non-crystalline Se-Ga-As (39 at.% Ga and 16 at.% As, balance Se) by ML-r2SCAN meta-GGA (remark: a learned potential made the glass) -> low-frequency dielectric constant 12
non-crystalline Se-B-Ge (34 at.% B and 30 at.% Ge, balance Se) by ML-r2SCAN meta-GGA (remark: a learned potential made the glass) -> low-frequency dielectric constant 15
non-crystalline SiMgON (34.7 at.% Si, 3.4 at.% Mg, 40.2 at.% O and 21.7 at.% N) by ML-r2SCAN meta-GGA (remark: a learned potential made the glass) -> low-frequency dielectric constant 6.0
SiCN:H glass (25 at.% Si, 45 at.% C, 11 at.% N and 19 at.% H, mass density 2.577 g cm⁻³) by ML-r2SCAN meta-GGA (remark: a learned potential made the glass) -> low-frequency dielectric constant 10